Estimated by a model fitted to DFT

Within ML-estimated DFT-r2SCAN, Be_i migration in GaAs (neutral charge state) is found to have a migration barrier of 0.83 eV.

Within ML-estimated DFT-HSE06, vacancy-assisted diffusion of substitutional sulfur on fluorine sites in fluorite-type CaF2 (neutral charge state) is found to have a migration barrier of 1.54 eV.

Within surrogate DFT-r2SCAN, As_i migration in tetragonal ZrO2 (1- charge state) is found to have a migration barrier of 0.87 eV.

Se_i migration in diamond-cubic C (neutral charge state) was studied in ML-DFT-r2SCAN, where its migration barrier equals 4.56 eV.

Within ML-DFT-HSE06, vacancy-assisted diffusion of substitutional phosphorus on oxygen sites in MgO (1+ charge state) is found to have a migration barrier of 3.01 eV.

Within ML-DFT-r2SCAN, S migration by the vacancy mechanism in Sc2O3 (space group Ia-3) (bixbyite, on O's site, paired with a vacancy of O, charge -2) is found to have a migration barrier of 3.74 eV.

Vacancy-assisted diffusion of substitutional antimony on silicon sites in Si (neutral charge state) was studied in estimated DFT-HSE06, where its migration barrier equals 1.27 eV.

Vacancy-assisted diffusion of substitutional nitrogen on silicon sites in 4H-SiC (1- charge state) was studied in ML-DFT-r2SCAN, where its migration barrier equals 6.27 eV.

Within ML-DFT-r2SCAN, Fe migration by the interstitial mechanism in Al2O3 (space group R-3c) (corundum, charge +1) is found to have a migration barrier of 2.51 eV.

Mn_i migration in rhombohedral YOF (1+ charge state) was studied in ML-predicted DFT-HSE06, where its migration barrier equals 2 eV.

Within surrogate DFT-r2SCAN, vacancy-assisted diffusion of substitutional potassium on tungsten sites in W is found to have a migration barrier of 2.19 eV.

Within ML-DFT-r2SCAN, vacancy-assisted diffusion of substitutional indium on carbon sites in rock salt TaC is found to have a migration barrier of 4.71 eV.

As migration by the interstitial mechanism in HfSiO4 (space group I41/amd) (zircon-type, charge +5) was studied in ML-estimated DFT-r2SCAN, where its migration barrier equals 1.48 eV.

Ag_i migration in β-Ga2O3 (2+ charge state) was studied in ML-estimated DFT-r2SCAN, where its migration barrier equals 0.29 eV.

Within estimated DFT-r2SCAN, Se_i migration in hexagonal BN (1+ charge state) is found to have a migration barrier of 0.28 eV.

Within ML-estimated DFT-r2SCAN, Ru_i migration in cuprite Cu2O (neutral charge state) is found to have a migration barrier of 0.88 eV.

Within ML-DFT-r2SCAN, vacancy-assisted diffusion of substitutional zinc on gold sites in Au is found to have a migration barrier of 0.59 eV.

Within ML-DFT-r2SCAN, Y migration by the interstitial mechanism in CdTe (space group F-43m) (zinc-blende, charge +1) is found to have a migration barrier of 1.06 eV.

Within estimated DFT-HSE06, Re migration by the interstitial mechanism in AlN (space group P63mc) (wurtzite, charge +1) is found to have a migration barrier of 2.43 eV.

Within ML-predicted DFT-r2SCAN, vacancy-assisted diffusion of substitutional lithium on gallium sites in GaP (5- charge state) is found to have a migration barrier of 1.86 eV.

Within ML-estimated DFT-HSE06, Ta_i migration in GaSb (3+ charge state) is found to have a migration barrier of 1.54 eV.

Fe_i migration in rutile GeO2 (neutral charge state) was studied in ML-predicted DFT-HSE06, where its migration barrier equals 0.36 eV.

Within ML-predicted DFT-r2SCAN, Pt_i migration in rhombohedral LaAlO3 (neutral charge state) is found to have a migration barrier of 1.44 eV.

Vacancy-assisted diffusion of substitutional iron on beryllium sites in wurtzite BeO (3- charge state) was studied in ML-DFT-r2SCAN, where its migration barrier equals 1.92 eV.